Rough figures, taken from calculations and perturbed at random

approximate HSE06 gives the Bi_Si-S_Si pair in silicon a fixed-charge binding energy (q = 0) of 1.18 eV.